Predictions of a model fitted to DFT for possibly hypothetical materials (not calculations).

Crystal; Symmetry; Method; Remark; Result
Fe₄ZnNbMn₄O₁₆; F4̄3m, no. 216; ML-r²SCAN+U; -; electron effective mass 2.07 m_e
Mn₂LaKO₆; Fm3̄m, no. 225; ML-HSE06; -; predicted band gap 1.75 eV
NaMgF₃(001)/Bi₂In₄S₉(100) heterojunction; -; ML-r²SCAN+rVV10 with HSE06 band edges; -; valence offset (film less substrate) -3.80 eV
amorphous Si80P12Ti8; -; ML-r2SCAN; "a learned potential made the glass; the modulus is about 15% above a fully relaxed glass's"; Young's modulus 99 GPa